ML-r²SCAN predicts that HfZrTiGe3 (P3m1, no. 156) has a product of resistivity and electron mean free path along the most favourable axis of 35 ×10⁻¹⁶ Ω m².

ML-r²SCAN predicts that Ti6CoOsPt5Rh (I4/mmm, no. 139) has an energy of the lowest plasmon mode of 12 eV.